These calculated values have been blurred a little, so none is exact

monoclinic HfO2, N in place of one O atom paired with Ta replacing a Hf atom | approximate HSE06 | energy lowering upon pairing, N_O(-1) + Ta_Hf(+1) → N_O–Ta_Hf(0) 0.83 eV
silicon, Cr_i defect in the first coordination shell of Au at a site normally held by Si | approximate HSE06 | binding energy when E_F lies at mid-gap 1.44 eV
monoclinic ZrO2, nearest-neighbor pair of Ti at a Zr site and substitutional Sc on the Zr sublattice | approximate HSE06 (remark: the host may rearrange around Sc_Zr–Ti_Zr(+2); the host may rearrange around Sc_Zr(+1)) | fixed-charge binding energy (q = +2) -0.06 eV